## CaAg3Ga2 (P6/mmm)
ML-r2SCAN results
ω_p: 5.9 eV

## SmScTl (P6_3/mmc)
ML-r2SCAN results
ω_p: 2.5 eV

## Al18V3Co10Pt9 (P3m1)
ML-r2SCAN results
ω_p: 2.6 eV

## Y2CuSc5 (P4/nmm)
ML-r2SCAN results
ω_p: 2.0 eV

## Ba8Pd3Au (R-3m)
ML-r2SCAN results
ω_p: 2.3 eV

## LaAl3GaW (P-43m)
ML-r2SCAN results
ω_p: 3.3 eV

## ZrBe2Al2Ni2As2 (R3m)
ML-r2SCAN results
Drude plasma frequency calculated with r2SCAN: 3.4 eV

## BeRh2As2 (P3)
ML-r2SCAN results
ω_p: 2.3 eV

## Ag3GeCl2F6 (C2/m)
ML-r2SCAN+U results
ω_p: 1.1 eV

## Mn3ZnO (Pm-3m)
ML-r2SCAN results
ω_p: 3.2 eV

## Ca3MgCo2Te2 (Cm)
ML-r2SCAN results
ω_p: 1.3 eV

## Ra2NiN2 (C2/m)
ML-r2SCAN results
ω_p: 1.3 eV